palladium tetrafluoride (space group Fdd2) was studied in ML-r2SCAN, where its high-frequency dielectric constant ε_∞ (r2SCAN) equals 4.05. Tm4Pd9Al24 (space group P-1) was studied in ML-r2SCAN, where its unscreened plasma frequency equals 3.24 eV. Within ML-r²SCAN+rVV10, a-HfLuOxNy (Hf:Lu = 62:38, O:N = 50:50) (remark: a learned potential made the glass) is found to have a formation energy E_f of -2.71 eV/atom. MoNi3 (space group I4/mmm) was studied in ML-r2SCAN, where its estimated electronic band gap equals 0.00 eV. Within ML-r2SCAN, the (101) face of RuAl2 (space group I4/mmm) is found to have an E_vac − E_F of 4.26 eV. Within ML-r2SCAN, the (001) surface of CuSnTe2 (space group C2/c) is found to have an E_vac − E_F of 4.82 eV. Within ML-HSE06, C7H11NO7 (space group P21) (remark: without LO-TO splitting) is found to have a highest phonon wavenumber at q = 0 (without LO–TO splitting) of 3504 cm^-1. Within ML-PBEsol, Hf3Mn2AgRh10 (space group Pm-3m) is found to have a room-temperature resistivity of 20.6 micro-ohm cm.